Estimated by a model fitted to DFT

scheelite-type SrZnF4(001) on top of cubic aluminum phosphide (100) / ML-r2SCAN+rVV10 / work of separation: 1.8 J/m²
rhombohedral RbLuO2(10-14) on top of cubic rubidium iodide (110) / ML-r2SCAN+rVV10 / work of separation: 0.43 J/m²
hexagonal LiPd(10-10) on top of hexagonal Zr5Al3C(10-10) / ML-r2SCAN+rVV10 / work of separation: 3.43 J/m²
Pna21 BeSiN2(010) on P63/mmc BaNiO3(11-20) / ML-r2SCAN+rVV10 / work of separation: 1.69 J/m²
cubic iridium(100) on top of CrB-type nickel monoboride (010) / ML-r2SCAN+rVV10 / work of separation: 4.14 J/m²
AlB2-type ytterbium disilicide (11-20) on top of tetragonal Hf3Te2(001) / ML-r2SCAN+rVV10 / work of separation: 0.57 J/m²
cubic Laves phase YNi2(100) on top of cubic AuZn(110) / ML-r2SCAN+rVV10 / work of separation: 2.93 J/m²
hexagonal tungsten mononitride (10-10) on top of fcc cobalt(110) / ML-r2SCAN+rVV10 / work of separation: 3.11 J/m²
tetragonal Pd4Se(110) on top of orthorhombic palladium monogermanide (011) / ML-r2SCAN+rVV10 / work of separation: 3.37 J/m²
Sb(0001) on BaWO4(101) (scheelite structure) / ML-r2SCAN+rVV10 (remark: this method failed a lab check: a work of adhesion's change between two substrates) / work of separation: 0.25 J/m²
potassium(110) deposited on hafnium disilicide (111) (C49 type) / ML-r2SCAN+rVV10 (remark: this method has passed no lab check, and failed one on pairs that react) / work of separation: 1.11 J/m²
AlB2-type ytterbium disilicide (11-20) on top of orthorhombic platinum silicide (011) / ML-r2SCAN+rVV10 / work of separation: 1.89 J/m²
tetragonal niobium arsenide (001) on top of trigonal CaMg2Bi2(0001) / ML-r2SCAN+rVV10 (remark: this method failed a lab check: work of separation) / work of separation: 2.11 J/m²
cubic SrTl(111) on top of titanium disilicide (010) [Fddd] / ML-r2SCAN+rVV10 / work of separation: 1.61 J/m²
rhodium(001) deposited on B-terminated hafnium diboride (0001) (aluminium diboride type) / ML-r2SCAN+rVV10 (remark: this method has passed no lab check, and failed one on pairs that react) / work of separation: 5.66 J/m²
cubic ScPtSb(110) on top of tetragonal yttrium phosphate (100) / ML-r2SCAN+rVV10 / work of separation: 1.33 J/m²